Output of a DFT surrogate for possibly hypothetical materials:

[ML-r2SCAN] CaNb2P2Pd2O15 (space group C2/c): E_ZPE = 82 meV atom⁻¹
[ML-r2SCAN] Tl2Ti2O7 (space group C2/m): E_ZPE = 62.7 meV atom⁻¹
[ML-r2SCAN] C11H18Cl3N3O3 (space group Pc): E_ZPE = 208 meV atom⁻¹
[ML-r2SCAN] K2SO4 (space group I-42m): E_ZPE = 75 meV atom⁻¹
[ML-r2SCAN] Cr2Rh6Pd (space group C2/m): E_ZPE = 32.1 meV atom⁻¹
[ML-r2SCAN] SrZn3O4 (space group Pm-3n): E_ZPE = 53.9 meV atom⁻¹
[ML-r2SCAN] CsRbPa2Te6 (space group Fm-3m): E_ZPE = 14.7 meV atom⁻¹
[ML-r2SCAN+rVV10] RbLiSc2O4 (space group P6_3/mmc): E_ZPE = 63.2 meV atom⁻¹
[ML-r2SCAN] Sc4Sb3P (space group Cmmm): E_ZPE = 31.7 meV atom⁻¹
[ML-r2SCAN+rVV10] (H3O)CdF3 (space group Pnma): E_ZPE = 143 meV atom⁻¹
[ML-r2SCAN] Rb3B6O10Br (space group R3m): E_ZPE = 107 meV atom⁻¹
[ML-r2SCAN] Sr6BiAl(CoO3)6 (space group R-3): E_ZPE = 58.1 meV atom⁻¹
[ML-r2SCAN] C11H14O5 (space group Pmna): E_ZPE = 209 meV atom⁻¹
[ML-r2SCAN+rVV10] Na2BeCl4 (space group Pnma): E_ZPE = 39.3 meV atom⁻¹
[ML-r2SCAN] MgAs2 (space group Pnma): E_ZPE = 32.3 meV atom⁻¹
[ML-r2SCAN] Zr32N43 (space group Cm): E_ZPE = 67.9 meV atom⁻¹
[ML-r2SCAN] LaVO4 (space group C2/c): E_ZPE = 68.2 meV atom⁻¹
[ML-r2SCAN+U] VCoRuO6 (space group P312): E_ZPE = 74.1 meV atom⁻¹
[ML-r2SCAN+U] MgIn2F8 (space group C2/m): E_ZPE = 53.5 meV atom⁻¹
[ML-r2SCAN+U] CrSbF6 (space group R-3): E_ZPE = 50.2 meV atom⁻¹
[ML-r2SCAN+U] Os3O8 (space group Cmcm): E_ZPE = 76 meV atom⁻¹
[ML-r2SCAN] RaCu2GeSe4 (space group Ama2): E_ZPE = 24.5 meV atom⁻¹
[ML-r2SCAN] Al7RhGeO8 (space group F-43m): E_ZPE = 79 meV atom⁻¹
[ML-r2SCAN+U] NaMnPdO4 (space group Imma): E_ZPE = 68.2 meV atom⁻¹